Estimates, from a fitted model

# ML-estimated forbidden gap [electron-volts]; ML-estimated atomic volume Ω [Å³]
Na7TaO6 | 4.0 13.5
Sc3.59Gd0.41S6 | 1.9 21
TlMnYSe3 | 1.6 27
ZnGe2Br6 | 3.4 31
EuCeAgSe3 | 1.8 26
orthorhombic Li2MgSnS4 (Pmn2_1) | 3.3 22
Zn2MnO4 | 2.0 10.5
rhombohedral Rb3S9Y2 (R-3c) | 2.7 27
Hg0.94Cd0.06Cr2Se4 | 0.73 22
Cs0.02Cu1.98HgSnSe3S | 0.72 24
CsMg2Br5 | 5.9 33
CuNi(CS)4 | 1.5 18.5
SeO4 | 4.0 16.2
CeO6SnTa | 2.8 13.3
CdErCsO3 | 3.7 17.3
tetragonal CaPO2Br (I4/mmm) | 5.1 18.3